Y3Mn(SO4)2(OH)6·3H2O in P63/mmc | ML-hybrid DFT (HSE06) | high-frequency relative permittivity 2.67
Na4TeO5 in P-1 | ML-r2SCAN+U and HSE06 | high-frequency relative permittivity 2.80
Na3In3SnS8 in R-3m | ML-DFT (r2SCAN) | high-frequency relative permittivity 5.46
Ca3LaBi3 in P213 | ML-hybrid DFT (HSE06) | high-frequency relative permittivity 13.1
La2Hf2Pt4O15 in Pmn21 | ML-DFT (r2SCAN) | high-frequency relative permittivity 6.61
Ca2ScWO6 in P21/c | ML-hybrid DFT (HSE06) | high-frequency relative permittivity 4.67
LuCoAuS3 in R3m | ML-HSEsol | high-frequency relative permittivity 7.05
Zn2Ge3O8 in Pmn21 | ML-hybrid DFT (HSE06) | high-frequency relative permittivity 3.66
Sr4Zr3TiO12 in P-1 | ML-PBE0 | high-frequency relative permittivity 4.24
Al5As2PTe3 in Pmm2 | ML-DFT (r2SCAN) | high-frequency relative permittivity 7.83
Sr4In2S5 in R-3m | ML-r2SCAN and r2SCAN+rVV10 | high-frequency relative permittivity 5.68
Be7In4Te7As4 in I-4m2 | ML-DFT (r2SCAN) | high-frequency relative permittivity 8.5
YGe3N5 in Pna21 | ML-DFT (r2SCAN) | high-frequency relative permittivity 5.47
BaCa4O5 in R-3m | ML-HSE06, on the structure from r2SCAN+rVV10 | ε∞ (HSE06) 3.54
cubic potassium hexabromopalladate(IV) | ML-hybrid DFT (HSE06) | high-frequency relative permittivity 4.66
LiBaLaTe3 in Cmcm | ML-r2SCAN and r2SCAN+rVV10 | high-frequency relative permittivity 6.47
TlCoF3 in R-3c | ML-r2SCAN+U and HSE06 | high-frequency relative permittivity 3.17
CsLiMg2O3 in Ama2 | ML-hybrid DFT (HSE06) | high-frequency relative permittivity 2.99
KAuF6 in R-3 | ML-hybrid DFT (HSE06) | high-frequency relative permittivity 2.41
La3Gd3Y2Ti8O28 in P-1 | ML-hybrid DFT (HSE06) | high-frequency relative permittivity 4.92
Ba4PaNbO9 in I4/mcm | ML-hybrid DFT (HSE06) | high-frequency relative permittivity 3.92
Si23Te12CSe36 in Cm | ML-DFT (r2SCAN) | high-frequency relative permittivity 5.83
Ba8La2Si5O21 in Cmc21 | ML-r2SCAN0 | high-frequency relative permittivity 3.00
H34C21N6O15 in P-42m | ML-HSE06, on the structure from r2SCAN+rVV10 | ε∞ (HSE06) 2.47
KThAgAs2 in P-3m1 | ML-DFT (r2SCAN) | r2SCAN electronic dielectric constant 9.7
Ti3Zn2CuTeO11 in Pmn21 | ML-hybrid DFT (HSE06) | high-frequency relative permittivity 5.07
Mg6H21Rh4F3 in Cm | ML-DFT (r2SCAN) | high-frequency relative permittivity 4.17
ZrOTe in P4/nmm | ML-hybrid DFT (HSE06) | high-frequency relative permittivity 9.4
ScSbO4 in P2/c | ML-hybrid DFT (HSE06) | high-frequency relative permittivity 3.92
rubidium magnesium fluoride in Pm-3m | ML-DFT (r2SCAN) | high-frequency relative permittivity 2.12
K4MgZnPt4O12 in P-31m | ML-r2SCANh | high-frequency relative permittivity 4.14
In2Ge9Se8S4 in R3m | ML-r2SCAN and r2SCAN+rVV10 | high-frequency relative permittivity 12.2